## Mo3Ga contact to Ga2AsP(110)
ML-r2SCAN with HSE06 band edges results
remark: this method failed a lab check
φBn: 0.97 eV

## amorphous Si52Sc25Ta16Ti7 oxynitride with 40% N
an ML model of a learned potential results
density: 4.09 g/cm³

## antimony telluroiodide (SbTeI) (space group #62), (301) facet
ML-r2SCAN+rVV10 results
surface formation energy: 0.22 J m⁻²

## Fr2InGeBiF12 (space group #11)
ML-r2SCAN results
hole mass: 6.4 m₀